Approximate values: calculated results with some random noise added.

Within approximate r2SCAN meta-GGA, the metastable ε(0/-1) − Ev for Mg on Si's site next to a vacancy of N in β-Si3N4 (P63/m) comes to about 0.2 eV.
Result for a germanium dopant on a silicon site next to a germanium dopant on a silicon site in α-quartz silica (P3₂21), approximate HSE06 hybrid DFT level, metastable ε(0/-1) − Ev: 6.66 eV.
The approximate r2SCAN meta-GGA functional places the metastable ε(-1/-2) − Ev for a zinc vacancy defect in zinc-blende ZnS at about 0.9 eV.
The entry for an yttrium dopant on a hafnium site next to an aluminum dopant on a silicon site in zircon-type hafnium silicate records the approximate PBE0 metastable ε(0/-1) − Ev as about 1.2 eV.
Property: metastable ε(-2/-3) − Ev; system: copper at an interstitial site next to a magnesium dopant on a silicon site in alpha-quartz silica (P3₂21) (remark: the host may rearrange around Mg_Si–Cu_i(-3); Mg_Si–Cu_i(-3) may not be converged; Mg_Si–Cu_i can rearrange into a lower defect); approximate r2SCAN meta-GGA value: about 6.34 eV.
The metastable ε(-1/-2) − Ev obtained with approximate r2SCAN meta-GGA for Cl on O's site next to Ga on Zr's site in monoclinic ZrO2 (P21/c) is about 4.07 eV.
Q: What is the approximate HSE06 hybrid DFT metastable ε(+1/0) − Ev for a carbon dopant on an oxygen site in o-hafnium oxide (Pca2₁)? A: 2.7 eV.
We report the approximate HSE06 hybrid DFT metastable ε(+2/+1) − Ev for C on O's site next to interstitial Cu in α-Al2O3 (R-3c) (remark: a level of C_O–Cu_i may be missing) as 2.42 eV.
